Estimates for ideal, clean interfaces

rhombohedral TlErS2(0001) with a trigonal HfTe2(0001) overlayer by ML-estimated r²SCAN+rVV10 (remark: this method failed a lab check: work of separation) -> work of separation 0.24 J/m²